Properties predicted by machine learning for known or invented materials:

ML-r2SCAN with HSE06 band edges run on TiNi2Ga on Si(111), with segregated P (remark: this method failed a lab check) finished: p-type SBH = 0.8 eV